Surrogate-model predictions

crystal	symmetry	case	functional	remark	result
diamond cubic Si	Fd-3m	La on Si's site next to Sn on Si's site	ML-estimated HSE06	-	binding energy (positive if they attract) (between neutral defects) 0.17 eV
SiC	-	As substituting C and migrating via a C vacancy carrying total charge +1, 3C	ML-r2SCAN	-	diffusion barrier 5.63 eV
fluorite CaF2	-	Sn_Ca substitution next to a Ti atom occupying a Ca site	surrogate HSE06	shallow levels aren't counted	charge transition level (-2/-3) below the conduction band minimum 0.13 eV
ZrO2	-	+2 state of S(O) diffusing via V(O), tetragonal	ML-r2SCAN	-	migration enthalpy 1.58 eV
α-quartz SiO2	-	Lu_Si-Be_i complex	ML-predicted HSE06	-	binding energy (positive if they attract) (between neutral defects) 4.15 eV
monoclinic HfO2	-	interstitial C next to interstitial Na	estimated HSE06	shallow levels aren't counted	distance of the +2/+1 level below the conduction band 2.91 eV
bulk hexagonal BN	-	mobile interstitial Cd in the +2 charge state	ML-estimated HSE06	-	long-range migration barrier 0.32 eV
bixbyite In2O3	Ia-3	Si substituting for In in the first coordination shell of the Ag-on-In substitution	ML-HSE06	-	binding energy (positive if they attract) (Fermi level at the host's own trapped hole's level) 0.51 eV
zinc-blende ZnTe	-	nearest-neighbor pair of P on the Te site and an O atom occupying a Te site	ML-predicted HSE06	-	binding energy (positive if they attract) (O_Te(0) + P_Te(-1) → O_Te–P_Te(-1)) 0.09 eV
quartz-type GeO2	-	As_O substitutional defect paired with one C atom in an interstitial position at nearest-neighbour distance	surrogate HSE06	shallow levels aren't counted	location of ε(+1/0) above the valence band edge 4.28 eV
HfSiO4	I41/amd	P migration by the interstitial mechanism, zircon-type, charge +3	ML-r2SCAN	-	kinetic barrier to long-range diffusion 1.86 eV
wurtzite AlN	P63mc	C on Al's site next to Ca on Al's site	surrogate HSE06	-	pair binding energy at total charge +2 0.98 eV
WSe2	P63/mmc	interstitial Pt diffusion, bulk 2H, charge +1	ML-HSE06	-	long-range migration barrier 1.01 eV
wurtzite GaN	-	one Mn atom in place of a host Ga atom adjacent to Mn at an interstitial site	ML-HSE06	-	pair binding energy at total charge +2 1.51 eV
rutile TiO2	-	Te_O-K_i pair	ML-estimated HSE06	-	binding energy when E_F lies at the host's own trapped hole's level -0.19 eV
β-Ga2O3	-	As_O-Re_Ga pair	estimated HSE06	-	binding energy for As_O(+3) + Re_Ga(+2) → As_O–Re_Ga(+5) -1.27 eV
diamond	-	Al_C substitution next to a Ni_i interstitial	ML-estimated HSE06	-	binding energy (positive if they attract) (Al_C(-1) + Ni_i(0) → Al_C–Ni_i(-1)) 0.63 eV
wurtzite ZnO	-	one Be atom in place of a host Zn atom next to Be at a site normally held by Zn	ML-predicted HSE06	-	fixed-charge binding energy for Be_Zn(0) + Be_Zn(+1) → Be_Zn–Be_Zn(+1) 0.18 eV
α-Al2O3	-	Cu_i interstitial next to interstitial O	ML-predicted HSE06	shallow levels aren't counted	+3/+2 level, VBM-referenced 0.79 eV
SiGe, ordered as zinc blende (the real alloy is random)	-	C_Si-La_Si complex	ML-HSE06	-	stabilization energy of the pair in C_Si(0) + La_Si(0) → C_Si–La_Si(0) 0.66 eV
zinc-blende GaAs	-	vacancy on the As sublattice and one Al atom in place of a host Ga atom side by side	ML-predicted HSE06	shallow levels aren't counted	E(+1/-1) − E_VBM 0.83 eV
germanium	-	As atom occupying a Ge site next to Cu at a Ge site	ML-estimated HSE06	shallow levels aren't counted	E(0/-2) − E_VBM 0.35 eV
cubic BAs	F-43m	Se at an As site paired with Zr on the B site	ML-predicted HSE06	-	binding energy (positive if they attract) (between neutral defects) 1.26 eV
HfZrO4	Pc	Ta atom at an interstitial site in charge state 0, ordered ferroelectric	ML-estimated HSE06	-	activation energy for migration 1.93 eV